TlFeO(CO3) (space group Pbca) was studied in ML-r2SCAN+U, where its distance to the next valence band of its spin equals 0.000 eV.
Within ML-r2SCAN+U+rVV10, Tl2MnTeO6 (space group P-31c) is found to have a distance to the next valence band of its spin of 0.341 eV.
CoSe(SO4)2 (space group R3) was studied in ML-r2SCAN+U, where its distance to the next valence band of its spin equals 0.098 eV.
RbLiPuCl5 (space group C2/c) was studied in ML-r2SCAN+rVV10, where its distance to the next valence band of its spin equals 0.009 eV.
Within ML-r2SCAN+U, MnCo2Sb2(PO4)6 (space group R-3) is found to have a distance to the next valence band of its spin of 0.003 eV.
Within ML-r2SCAN+U, Na2MnO3 (space group R3) is found to have a distance to the next valence band of its spin of 0.005 eV.
Within ML-r2SCAN+U, CuWF6 (space group I4/mmm) is found to have a distance to the next valence band of its spin of 0.026 eV.
BaMgCrF7 (space group P21/c) was studied in ML-r2SCAN+U, where its distance to the next valence band of its spin equals 0.000 eV.
Within ML-r2SCAN+rVV10, HgPuO2(TeO3)2 (space group C2/m) is found to have a distance to the next valence band of its spin of 0.155 eV.
Pb2FeCO6 (space group C2/m) was studied in ML-r2SCAN+U, where its distance to the next valence band of its spin equals 0.255 eV.
Ca2Mn3RuO6 (space group C2/m) was studied in ML-r²SCAN, where its distance to the next valence band of its spin equals 0.057 eV.
Within ML-r2SCAN+U+rVV10, Rb10Fe6Co4Cl35 (space group P63mc) is found to have a distance to the next valence band of its spin of 0.009 eV.
Within ML-r2SCAN+rVV10, Li2MgPuCl8 (space group P2/m) is found to have a distance to the next valence band of its spin of 0.111 eV.
Within ML-r2SCAN+U+rVV10, Mg2TaVO6 (space group P21/m) is found to have a distance to the next valence band of its spin of 0.007 eV.
Cu(TaS3)(SH) (space group Pnma) was studied in ML-r2SCAN+rVV10, where its distance to the next valence band of its spin equals 0.007 eV.
Within ML-r2SCAN+U, Sr4UTi2BiO10 (space group P21) is found to have a distance to the next valence band of its spin of 0.008 eV.
Ba6MgRu2O12 (space group C2/m) was studied in ML-r²SCAN, where its distance to the next valence band of its spin equals 0.009 eV.
CsKRuO4 (space group P21/m) was studied in ML-r²SCAN, where its distance to the next valence band of its spin equals 0.000 eV.
Rb3La2PuS6 (space group C2/m) was studied in ML-r2SCAN+rVV10, where its distance to the next valence band of its spin equals 0.022 eV.
ZnFeOF3 (space group P21/m) was studied in ML-r2SCAN+U, where its distance to the next valence band of its spin equals 0.028 eV.
Within ML-r2SCAN+U, Sr2VO(SO4)2 (space group I4cm) is found to have a distance to the next valence band of its spin of 0.955 eV.
Within ML-r2SCAN+U, CuSr2O4 (space group C2/c) is found to have a distance to the next valence band of its spin of 0.009 eV.
Within ML-r2SCAN+rVV10, TlOsI6 (space group R-3) is found to have a distance to the next valence band of its spin of 0.029 eV.
Within ML-r2SCAN+U, CuHfF6 (space group I4/mmm) is found to have a distance to the next valence band of its spin of 0.943 eV.
KNiF6 (space group P-1) was studied in ML-r2SCAN+U, where its distance to the next valence band of its spin equals 0.381 eV.
Ba3Ra6La3Sc4Mn2O24 (space group P1) was studied in ML-r2SCAN+U, where its distance to the next valence band of its spin equals 0.079 eV.
Within ML-r2SCAN+rVV10, C26H18Cl4CuN4O2 (space group P-1) is found to have a distance to the next valence band of its spin of 0.258 eV.
Mg3Co4P6H12O24 (space group Pna21) was studied in ML-r²SCAN, where its distance to the next valence band of its spin equals 0.003 eV.
cubic double perovskite Sr2CrTaO6 was studied in ML-r2SCAN+U, where its distance to the next valence band of its spin equals 0.269 eV.
Sr6ScCr(YO3)6 (space group R-3) was studied in ML-r2SCAN+U, where its distance to the next valence band of its spin equals 0.013 eV.
Within ML-r2SCAN+U, La2GdVO6 (space group R3) is found to have a distance to the next valence band of its spin of 0.013 eV.
KGdHgSe3 (space group Cmcm) was studied in ML-r2SCAN+rVV10, where its distance to the next valence band of its spin equals 0.013 eV.